Surrogate-model predictions

Task: estimate the surrogate r²SCAN+rVV10 result for a tetragonal Mo<sub>5</sub>Ge<sub>3</sub> (100)/cubic BaTe (100) stack (remark: this method failed a lab check: work of separation).
Answer: W<sub>sep</sub> 1 J m⁻²

Task: estimate the surrogate r²SCAN+rVV10 result for Rh (001)/WSi-terminated W5Si3-type W<sub>5</sub>Si<sub>3</sub> (110) (remark: this method has passed no lab check, and failed one on pairs that react).
Answer: W<sub>sep</sub> 5.7 J m⁻²

Q: What does surrogate r²SCAN+rVV10 give for a hexagonal YGa<sub>2</sub> (10-11)/hexagonal ZnO (11-20) stack (remark: this method failed a lab check: work of separation)?
A: The W<sub>sep</sub> is 1.9 J m⁻².

Q: What does surrogate r²SCAN+rVV10 give for a L12 Ni<sub>3</sub>Si (100)/tetragonal Dy<sub>2</sub>O<sub>2</sub>Te (103) stack (remark: this method failed a lab check: work of separation)?
A: The W<sub>sep</sub> is 2 J m⁻².

Task: estimate the surrogate r²SCAN+rVV10 result for a tetragonal Mo<sub>5</sub>Ge<sub>3</sub> (110)/hexagonal NbAu<sub>2</sub> (10-10) stack.
Answer: W<sub>sep</sub> 4.4 J m⁻²

Q: What does surrogate r²SCAN+rVV10 give for Ni(111) on WB(112) (α-MoB structure) (remark: this method has passed no lab check, and failed one on pairs that react)?
A: The W<sub>sep</sub> is 4.5 J m⁻².

Q: What does surrogate r²SCAN+rVV10 give for an orthorhombic FeB (210)/cubic GaAs (100) stack (remark: this method failed a lab check: work of separation)?
A: The W<sub>sep</sub> is 1.5 J m⁻².

Task: estimate the surrogate r²SCAN+rVV10 result for a full-Heusler Co<sub>2</sub>MnSn (110)/matlockite-type BaHCl (001) stack (remark: this method failed a lab check: work of separation).
Answer: W<sub>sep</sub> 0.5 J m⁻²

Task: estimate the surrogate r²SCAN+rVV10 result for a monoclinic Ti<sub>8</sub>Se<sub>3</sub> (001)/orthorhombic Ir<sub>3</sub>Si<sub>4</sub> (100) stack.
Answer: W<sub>sep</sub> 3.3 J m⁻²

Task: estimate the surrogate r²SCAN+rVV10 result for a rhombohedral PdCoO<sub>2</sub> (01-15)/orthorhombic HfSi (210) stack.
Answer: W<sub>sep</sub> 3.2 J m⁻²

Q: What does surrogate r²SCAN+rVV10 give for a tetragonal V<sub>3</sub>B<sub>2</sub> (100)/tetragonal Ag<sub>2</sub>BaGeS<sub>4</sub> (110) stack (remark: this method failed a lab check: work of separation)?
A: The W<sub>sep</sub> is 2.5 J m⁻².

Task: estimate the surrogate r²SCAN+rVV10 result for a hexagonal YSi<sub>2</sub> (10-10)/cubic CaTe (100) stack (remark: this method failed a lab check: work of separation).
Answer: W<sub>sep</sub> 0.4 J m⁻²

Task: estimate the surrogate r²SCAN+rVV10 result for a tetragonal Hf<sub>3</sub>Te<sub>2</sub> (001)/orthorhombic Al<sub>2</sub>TiO<sub>5</sub> (010) stack (remark: this method failed a lab check: work of separation).
Answer: W<sub>sep</sub> 0.4 J m⁻²

Task: estimate the surrogate r²SCAN+rVV10 result for a tetragonal InGaAs<sub>2</sub> (100) [zincblende (110)]/orthorhombic RbO (001) stack.
Answer: W<sub>sep</sub> 0.4 J m⁻²

Q: What does surrogate r²SCAN+rVV10 give for Fm-3m ThGe(100) on Pmmn Cu3Al(001)?
A: The W<sub>sep</sub> is 2.2 J m⁻².

Task: estimate the surrogate r²SCAN+rVV10 result for a tetragonal VNi<sub>3</sub> (001)/D0a Cu<sub>3</sub>Al (001) stack.
Answer: W<sub>sep</sub> 3.8 J m⁻²

Task: estimate the surrogate r²SCAN+rVV10 result for a cubic ZnGa<sub>2</sub>O<sub>4</sub> (100)/NaCl-type LiI (110) stack.
Answer: W<sub>sep</sub> 1 J m⁻²

Q: What does surrogate r²SCAN+rVV10 give for an orthorhombic SrCaSn (100)/hexagonal AlN (11-20) stack?
A: The W<sub>sep</sub> is 1 J m⁻².

Task: estimate the surrogate r²SCAN+rVV10 result for a cubic TaC (100)/trigonal ZrSe<sub>2</sub> (0001) stack (remark: this method failed a lab check: work of separation).
Answer: W<sub>sep</sub> 0.9 J m⁻²

Q: What does surrogate r²SCAN+rVV10 give for an orthorhombic CaTi<sub>2</sub>O<sub>4</sub> (001)/hexagonal NiAs (10-10) stack?
A: The W<sub>sep</sub> is 1.8 J m⁻².

Task: estimate the surrogate r²SCAN+rVV10 result for a tetragonal TiAl<sub>3</sub> (112)/tetragonal CuBSe<sub>2</sub> (101) stack (remark: this method failed a lab check: work of separation).
Answer: W<sub>sep</sub> 1.8 J m⁻²

Q: What does surrogate r²SCAN+rVV10 give for Fd-3m ZrMo2(110) on Fm-3m KCl(110) (remark: this method failed a lab check: work of separation)?
A: The W<sub>sep</sub> is 0.8 J m⁻².

Q: What does surrogate r²SCAN+rVV10 give for a cubic Ir (100)/cubic ZrRu (100) stack?
A: The W<sub>sep</sub> is 6 J m⁻².

Task: estimate the surrogate r²SCAN+rVV10 result for an orthorhombic Rb<sub>2</sub>S<sub>3</sub> (110)/cubic ZnS (111)B stack.
Answer: W<sub>sep</sub> 0.7 J m⁻²